These calculated values have been blurred a little, so none is exact

## ordered Hf₀.₅Zr₀.₅O₂ (space group Pc), (Al_Hf + Sc_Hf) complex, long-range-ordered alloy
approximate DFT-HSE06 results
remark: the host may rearrange around Al_Hf–Sc_Hf(0)
pair binding energy (Al_Hf× + Sc_Hf× ⇌ (Al_Hf-Sc_Hf)×, energy cost of separating the pair): 1.26 eV

## wurtzite gallium nitride (space group P6₃mc), (Fᵢ + Hᵢ) complex
approximate DFT-HSE06 results
remark: F_i–H_i(+2) can rearrange into a lower defect; F_i–H_i can rearrange into a lower defect; F_i can rearrange into a lower defect
pair binding energy (Fermi level at the valence band maximum, energy cost of separating the pair): 0.03 eV

## monoclinic hafnium oxide (space group P2₁/c), (N_O + Si_Hf) complex
approximate DFT-HSE06 results
pair binding energy (neutral pair from neutral constituents, energy cost of separating the pair): 0.94 eV

## beta-Si3N4 (space group P63/m), interstitial H next to interstitial H
approximate DFT-HSE06 results
pair binding energy (Hᵢ′ + Hᵢ′ ⇌ (Hᵢ-Hᵢ)′′, energy cost of separating the pair): -0.59 eV